Formula; Symmetry; System; Functional; Remark; Result
AgGaPo2; #33; -; ML-r2SCAN+rVV10; -; estimated band gap 0.00 eV
amorphous Sr50Si32Al18 oxide; -; -; ML-r²SCAN; a learned potential made the glass; formation energy per atom -3.20 eV atom⁻¹
CuAu(101) on La2SiO5(−101) (X1 oxyorthosilicate structure); -; -; ML-r2SCAN+rVV10 with HSE06 band edges; -; electron barrier height 3.18 eV
ordered Mg0.375Cd0.625O; #166; -; ML-r2SCAN+U; -; effective mass of holes 1.24 m_0
La2Tl2PtBr7Cl2; #4; -; ML-r2SCAN+rVV10; -; electron effective mass m* 8.5 m_0
Hf3GeIr; #63; (130) facet; ML-BEEF-vdW, on RPBE's structures; -; BEEF-vdW hydrogen adsorption energy E_ads -1.00 eV
Nb2B3(010)/cubic CdS(110) interface; -; -; ML-r2SCAN+rVV10 with HSE06 band edges; this method failed a lab check; electron barrier height 0.13 eV
Ba2TaS4; #139; (110) facet; ML-r2SCAN+rVV10; -; electron work function 3.85 eV
Ag2CdGeSe3S; #8; P-on-S substitution (P_{S}), at the chemical potential limit most favorable to the defect; ML-r2SCAN+rVV10 with HSE06 band edges; further charges may be stable; ΔH_f (E_F = E_VBM + E_g/2) 1.12 eV
CdSe0.3125Te0.6875/Cd0.5625Mg0.4375Te on Hg0.625Zn0.375Te(001); -; -; ML-HSE06 + spin-orbit coupling; this method failed a lab check; barrier height for holes going from CdSe0.3125Te0.6875 to Cd0.5625Mg0.4375Te 0.11 eV
CrHfO3; #161; (11-20) facet; ML-r²SCAN; -; N adsorption energy (r2SCAN) -0.56 eV
amorphous Si71Ta25Al4 oxynitride with 31% N; -; -; an ML model of a learned potential; -; density 3.97 g/cm³
Pb2SnF8; C2/m; -; ML-PBEsol+U; without LO-TO splitting; maximum zone-center phonon frequency (no LO-TO splitting) 543 1/cm
hexagonal Co(10-10)/BP(100) interface; -; -; ML-r2SCAN+rVV10 with HSE06 band edges; this method failed a lab check; electron barrier height 1.21 eV
YbYAlInO6; #156; Y vacancy (V_{Y}), at the chemical potential limit most favorable to the defect; ML-r2SCAN with HSE06 band edges; further charges may be stable; ΔH_f (E_F = E_VBM + E_g/2) 2.93 eV
Ni5Se2(PSe4)2; #2; (001) facet, from the bulk band edges; ML-r²SCAN; -; E_vac − E_VBM 5.31 eV